Estimates, from a fitted model

# ML-estimated Young's modulus [gigapascals]; ML-estimated Debye characteristic temperature [K]; ML-estimated formation enthalpy [eV/atom]; ML-estimated volume per atom [Å³]; ML-estimated highest phonon frequency [meV]
Al3Rh = 190 480 -0.67 15.03 52.7
H0.25F0.75 = 11.8 200 -0.57 12.27 226
Li2.8Mn0.2N = 90 620 -0.48 11.11 84.9
Na3MoAs3 = 32.3 210 -0.41 24.6 43.1
Cu6Fe6Ga8Al3Ba2 = 127 320 -0.23 16.04 40.0
Al0.8Co5.688Pt0.632W0.88 = 287 440 -0.18 11.84 40.5
Ti2CaO5 = 183 600 -3.4 12.05 106
Mo2Ta = 247 360 -0.10 16.57 37.7
Nb1.98Hf0.02PC = 359 590 -0.9 13.41 77.5
Nb7As6 = 205 380 -0.68 17.78 36.8
HfNbMoScVC5 = 420 650 -0.67 11.18 89.8
Ti0.95V0.05C = 457 920 -1.0 10.49 77.6
B4O = 412 1300 -0.9 7.54 150